Surrogate-model predictions

We ran ML-predicted r2SCAN+rVV10 on P-3m1 SrMg2N2(10-11) on P3121 Te(10-10) and found that its work of separation is 0.6 J/m².
We ran ML-predicted r2SCAN+rVV10 on Pm-3m RbHgF3(110) covered by Pm-3m AuZn(100) (remark: this method failed a lab check: work of separation) and found that its work of separation is 2.1 J/m².
When Cmcm CaAg(010) covered by P63/mmc Sm(0001) is calculated with ML-predicted r2SCAN+rVV10, the work of separation is 1.3 J/m².
We ran ML-predicted r2SCAN+rVV10 on Fddd SrN6(011) covered by Pnma LaYO3(100) and found that its work of separation is 1.1 J/m².
When F-43m TbNiSb(110) on C2/c Ta2O5(110) is calculated with ML-predicted r2SCAN+rVV10, the work of separation is 1.7 J/m².
We ran ML-predicted r2SCAN+rVV10 on NiAl(110) on Al2SiO5(101) (remark: this method failed a lab check: a work of adhesion's change between two substrates) and found that its work of separation is 0.9 J/m².
When Cmcm BaPdS2(110) covered by Fm-3m Al(100) is calculated with ML-predicted r2SCAN+rVV10 (remark: this method failed a lab check: work of separation), the work of separation is 0.6 J/m².
We ran ML-predicted r2SCAN+rVV10 on Pnma Ir2Si(010) on C2/c Pd5B2(100) and found that its work of separation is 3.8 J/m².